Estimated by a model fitted to DFT

With surrogate DFT-HSE06, we obtain for the Mo–As complex (Mo_Hf–As_Hf) in HfO₂ (hafnia) (space group Pca2₁) a binding energy (positive if they attract) (between neutral defects) of 0.57 eV.
With estimated DFT-HSE06, we obtain for the C–As complex (C_Sc–As_Sc) in cubic scandia a binding energy (positive if they attract) (between neutral defects) of 1.8 eV.